| crystal | symmetry | functional | remark | result |
|---|---|---|---|---|
| RbHoO2 | R-3m | ML-HSE06 | 4f levels left out | estimated min. direct gap 5.3 eV |
| FePaSi2O8 | I-4m2 | ML-r²SCAN+U shifted to the HSE06 gap | - | nc(589 nm) 2.2 |
| CdZnSe2 | Cm | ML-r2SCAN | - | square of the maximum thickness-mode electromechanical coupling factor 0.3 % |
| Cs2RbTlF6 | Fm-3m | ML-r2SCAN | - | CB1–CB2 separation 3.8 eV |